Estimates, from a fitted model

Columns: ML-estimated room-temperature thermal conductivity [W/(m K)]; ML-estimated Debye temperature θ_D [K]; ML-estimated incompressibility [GPa]; ML-estimated volume per atom V₀ [Å³]
FeZr4As2 = 5.01 337 130 18.6
Ba4SbAsO = 0.74 187 38.1 34
Pb2KBr5 = 0.394 124 15.8 31
Ba0.54Sr0.46F2 = 3.52 311 59 18.1
FeNb5Ni2S6Te10 = 1.86 207 47.3 23
Zn3LaSb3 = 1.94 238 54 26
NaRbBr2 = 1.43 165 16.3 34
BiNdTlKTe4 = 0.54 151 26.9 35
CoRe2O7.2Te0.8 (P-3m1) = 3.12 285 60 14.6
Hf2O7Sm2 = 1.96 459 175 13.5
Cu4S3O10 = 1.50 318 40.7 12.6
germanium carbide = 536 741 198 11.9
AsGa13In3Sb15 = 6.2 255 56 29
BiAgTeO = 0.61 176 67 21
Cu3SbTe4 = 6.0 207 52 27
Mo0.2Ir0.8Br3 = 1.11 127 15.0 28